Machine-learning estimates, not calculations

## monoclinic HfO₂ in P2₁/c, In(Hf)–Cᵢ
estimated HSE06 results
binding energy Eb (energy released on pairing) for In(Hf)′ + Cᵢ′′ -> (In(Hf)–Cᵢ)′′′: -0.2 eV